Machine-learning estimates, not calculations

Calculations on P on Al's site next to Y on Al's site in α-Al2O3 (space group R-3c) with ML-estimated HSE06 yield a E_B (neutral) of 0.47 eV.
With ML-HSE06, we obtain for Lu substituting for Hf with C substituting for Hf as its nearest neighbour in HfO2 (space group Pca21) a binding energy of the 0 complex of 0.58 eV.
Calculations on S substituting for C immediately neighbouring interstitial K in 4H-SiC with estimated HSE06 (remark: shallow levels aren't counted) yield a E(+2/+1) − E_VBM of 2.06 eV.